Task: estimate the ML-r2SCAN+U result for MnCr(RuO$_{4}$)$_{2}$ (space group R3).
Answer: m$_{e}$* 2.17 m0

Task: estimate the ML-r2SCAN+rVV10 result for NaAgLu2O4 (space group P-3m1).
Answer: m$_{e}$* 0.73 m0

Task: estimate the ML-r2SCAN+rVV10 result for Ge$_{3}$W$_{4}$S$_{11}$ (space group P-3).
Answer: m$_{e}$* 0.63 m0

Q: What does ML-r2SCAN give for MoSCl (space group F-43m)?
A: The m$_{e}$* is 0.85 m0.

Q: What does ML-r2SCAN give for Li$_{2}$RbSbS$_{4}$ (space group #121)?
A: The m$_{e}$* is 0.82 m0.

Q: What does ML-r2SCAN+rVV10 give for Cs$_{8}$Zn$_{2}$P$_{8}$S$_{19}$ (space group R-3m)?
A: The m$_{e}$* is 1.61 m0.

Q: What does ML-r2SCAN give for Ag$_{3}$Mo$_{3}$O$_{9}$(PO$_{4}$) (space group P-1)?
A: The m$_{e}$* is 6.9 m0.

Q: What does ML-r2SCAN+rVV10 give for NH$_{4}$Cd$_{2}$ClF$_{4}$ (space group C2)?
A: The m$_{e}$* is 0.46 m0.

Task: estimate the ML-r2SCAN result for RbLaF$_{4}$ (space group Pnma).
Answer: m$_{e}$* 26.2 m0

Task: estimate the ML-r2SCAN+rVV10 result for Sn$_{2}$SiO$_{6}$ (space group P2$_{1}$).
Answer: m$_{e}$* 0.33 m0

Q: What does ML-r2SCAN give for Sr3CuAs2O9 (space group C2/m)?
A: The m$_{e}$* is 1.97 m0.

Task: estimate the ML-r2SCAN+U result for Mn$_{2}$LaMoO$_{6}$ (space group P2$_{1}$/c).
Answer: m$_{e}$* 2.36 m0

Task: estimate the ML-r2SCAN result for ordered Sr$_{3}$Zr$_{0.125}$Ti$_{0.875}$O$_{5}$ (space group I-4m2).
Answer: m$_{e}$* 1.81 m0

Q: What does ML-r2SCAN+rVV10 give for GePH$_{4}$Cl$_{3}$ (space group R3m)?
A: The m$_{e}$* is 0.44 m0.

Q: What does ML-r2SCAN+U give for Zn$_{2}$Mg$_{6}$MnTi$_{7}$O$_{22}$ (space group Cmm2)?
A: The m$_{e}$* is 7.8 m0.

Q: What does ML-r2SCAN+rVV10 give for C$_{5}$H$_{5}$N$_{3}$O (space group P2$_{1}$/c)?
A: The m$_{e}$* is 4.5 m0.

Task: estimate the ML-r2SCAN result for Na$_{2}$Mo$_{2}$O$_{7}$ (space group C2/m).
Answer: m$_{e}$* 4.5 m0

Q: What does ML-r2SCAN give for RaW$_{3}$O$_{10}$ (space group P2$_{1}$/c)?
A: The m$_{e}$* is 2.10 m0.

Q: What does ML-r2SCAN+rVV10, without spin-orbit coupling, over all directions give for SrSc$_{3}$AlTl$_{4}$Sb$_{2}$Se$_{12}$ (space group P-1)?
A: The m$_{e}$* is 0.53 m0.

Task: estimate the ML-r2SCAN+rVV10 result for Pr3CCl5 (space group P2/m).
Answer: m$_{e}$* 1.68 m0

Task: estimate the ML-r2SCAN result for Sr$_{2}$GeO$_{3}$ (space group Pbca).
Answer: m$_{e}$* 1.22 m0

Q: What does ML-r2SCAN give for K$_{2}$ZnH$_{4}$ (space group Pnma)?
A: The m$_{e}$* is 0.76 m0.

Q: What does ML-r2SCAN give for Ca$_{3}$Hf$_{2}$Nb$_{6}$GeO$_{24}$ (space group Pmmn)?
A: The m$_{e}$* is 1.11 m0.

Q: What does ML-r2SCAN+rVV10 give for AgLiCaCl$_{4}$ (space group Imma)?
A: The m$_{e}$* is 0.47 m0.